Output of a DFT surrogate for materials that may not exist (not first-principles results)

SrPt3Ga2 (P6/mmm), (11-21) surface by ML-r2SCAN -> E_vac − EF 4.1 eV
Ni (111) on an In₂O₃ (011̄2) (corundum structure) substrate by ML-r2SCAN+rVV10 (remark: this method failed a lab check) -> reversible work per unit area to separate the interface into two free surfaces 2.1 J m-2
RuO₂ (100) (P4₂/mnm) deposited on NiTiO₃ (0001) (R3̄) by ML-r2SCAN+rVV10 with HSE06 band edges (remark: this method failed a lab check) -> n-type barrier height 2.9 eV
BiOCl (P4/nmm), Mg_Bi, growth conditions giving the lowest defect formation energy by ML-r2SCAN+rVV10 with HSE06 band edges (remark: further charges may be stable) -> formation energy with the Fermi level at midgap 1.2 eV
YHo₂Cu₃B₁₂(101) surface (C2) by ML-r2SCAN -> E_vac − EF 4.0 eV
Tl₃AgCr₄O₁₄ (C2/c) by ML-r2SCAN -> bulk modulus B0 27 GPa
Y₄Te₄I (I4/m) by ML-r2SCAN+rVV10 -> shear modulus μ 25 GPa
Ba₀.₅Pb₀.₅Hf₀.₅Ti₀.₅O₃/KTaO₃ heterojunction grown on PrScO₃(001) by an ML model of a dielectric-dependent hybrid + spin-orbit coupling (remark: this method failed a lab check) -> valence band step from KTaO₃ to Ba₀.₅Pb₀.₅Hf₀.₅Ti₀.₅O₃ 0.6 eV